Machine-learning estimates, not calculations

At the ML-hybrid DFT (HSE06) level, S_N-K_i in wurtzite gallium(III) nitride (space group P6_3mc) shows a binding energy Eb ((S_N–K_i)[2+] from S_N[+] + K_i[+], isolated defects minus complex) of -0.45 eV.

At the ML-predicted hybrid DFT (HSE06) level, Al on C's site next to interstitial Co in C (space group Fd-3m) shows a binding energy Eb ((Al_C–Co_i)[-] from Al_C[-] + Co_i[0], isolated defects minus complex) of 0.5 eV.

According to ML-hybrid DFT (HSE06), P_O-O_i in cubic yttrium(III) oxide (space group Ia-3) has a binding energy Eb ((P_O–O_i)[+] from P_O[3+] + O_i[2-], isolated defects minus complex) of 4.08 eV.

According to ML-estimated hybrid DFT (HSE06), Ga_Al-Co_i in sapphire (aluminium oxide) has a binding energy Eb (Fermi level at the conduction band minimum, isolated defects minus complex) of 0.37 eV.

According to estimated hybrid DFT (HSE06), P_Hf-W_Hf in hafnium dioxide (space group Pca2_1) has a binding energy Eb (neutral pair from neutral constituents, isolated defects minus complex) of 0.43 eV.

According to ML-predicted hybrid DFT (HSE06), P on Al's site next to Re on Al's site in wurtzite AlN (space group P63mc) has a binding energy Eb (neutral pair from neutral constituents, isolated defects minus complex) of 1.06 eV.

At the estimated hybrid DFT (HSE06) level, C_B-Cd_B in hexagonal boron nitride shows a binding energy Eb ((C_B–Cd_B)[2-] from C_B[-] + Cd_B[-], isolated defects minus complex) of 0.48 eV.

According to surrogate hybrid DFT (HSE06), Mo_Sn-V_O in alpha-stannous oxide has a binding energy Eb ((Mo_Sn–V_O)[+] from Mo_Sn[+] + V_O[0], isolated defects minus complex) of 0.29 eV.

At the ML-hybrid DFT (HSE06) level, Cd on Ca's site next to In on Ca's site in CaF2 (space group Fm-3m) shows a binding energy Eb ((Cd_Ca–In_Ca)[3-] from Cd_Ca[2-] + In_Ca[-], isolated defects minus complex) of -0.27 eV.

At the ML-predicted hybrid DFT (HSE06) level, F on O's site next to Lu on Ge's site in alpha-quartz GeO2 (space group P3121) shows a binding energy Eb ((F_O–Lu_Ge)[2-] from F_O[-] + Lu_Ge[-], isolated defects minus complex) of 0.11 eV.

At the ML-estimated hybrid DFT (HSE06) level, Be on Si's site next to interstitial H in diamond cubic Si (space group Fd-3m) shows a binding energy Eb (Fermi level in the middle of the gap, isolated defects minus complex) of 1.59 eV.

According to ML-estimated hybrid DFT (HSE06), In_Ga-Mn_Ga in monoclinic gallia has a binding energy Eb (neutral pair from neutral constituents, isolated defects minus complex) of 0.04 eV.